Estimates, from a fitted model

Columns: ML-estimated formation enthalpy [eV/atom]; ML-estimated Debye temperature [kelvins]
potassium hexabromotitanate(IV), -1.70, 146
Cs14Al4O13, -2.15, 182
K3Ga4Cl3O15, -1.17, 304
Ga2SbS4, -0.71, 237
Hf2Ir3, -0.88, 286
TiSO4, -2.23, 402
SbBrO, -1.13, 173
Er2Ce, -0.06, 152
In2CuSi, 0.00, 251
MnH2, -0.12, 528
As4H4, 0.14, 204
BaFeO2, -2.25, 337
Bi3AgIBr9, -0.67, 115
NaGaV4O12, -2.33, 406
Ho2Zn2O5, -2.97, 394
Zr3B2, -0.68, 441
Ni4SiTe3, -0.34, 230
HAgF2, -1.38, 167
Os3Pd7, 0.09, 358
Ce4Ni3Sb6As, -0.94, 254
B6Ru23, -0.08, 446
LuMg2, -0.09, 268
TiTa2, -0.02, 210
InCl3 (C2/m), -1.41, 165
Ta0.92As0.99P0.01, -0.60, 383
CaFeSiO4F, -2.93, 573
CRh, 0.15, 463
H3BN2, -0.50, 439
Cs3Dy2Br9, -2.22, 129
FeCoO3, -1.52, 579
Tl3Ag2SbS4, -0.29, 133
Rb6Er2Ga9Al6, -0.29, 230